fcc Al(111) on ferroelectric orthorhombic ZrO2(210)
functional: ML-r²SCAN+rVV10
remark: this method failed a lab check
work of separation: 1.19 J/m²

Sc2Hf5O13 (R3)
functional: ML-r2SCAN
static dielectric constant ε_0: 27.6

ML MoTe2 contacted by PdBi2
functional: ML-r²SCAN+rVV10
energy per unit area to separate the interface into unrelaxed slabs: 0.35 J/m²

Si0.5N0.38B0.06C0.06 glass (ρ = 2.808 g/cm³)
functional: ML-r²SCAN+rVV10
remark: a learned potential made the glass
Young's modulus: 220 GPa

InAlP (75% In)/Zn0.75Mg0.25S0.5Se0.5 interface grown on GaAs(001)
functional: ML-HSE06 with spin–orbit coupling
remark: this method failed a lab check
valence band lineup (In0.75Al0.25P measured from Zn0.75Mg0.25S0.5Se0.5): 0.84 eV

LaGeNbSe5 (P2_1)
functional: ML-r²SCAN+rVV10
shear modulus G: 22.4 GPa

omega-hafnium, barium dissolved at low concentration
functional: ML-r2SCAN
ΔH_sol (elemental solute reference): 3.09 eV

As83Ge17 glass
functional: ML-r²SCAN with HSE06's shift
remark: a learned potential made the glass; this method failed a lab check
estimated optical gap E_opt from Tauc extrapolation: 0.89 eV

body-centered tetragonal In(001) on fergusonite PrNbO4(010)
functional: ML-r²SCAN+rVV10
remark: this method failed a lab check
work of separation: 0.41 J/m²

Co3Y8 (C2/m), (113) surface
functional: ML-RPBE
N adsorption energy (RPBE): -2.22 eV

Si0.81N0.19 glass
functional: ML-r2SCAN
remark: a learned potential made the glass
formation energy E_f: -0.10 eV per atom

Cs2SbAs (R-3m)
functional: ML-r2SCAN
K_0: 12.1 GPa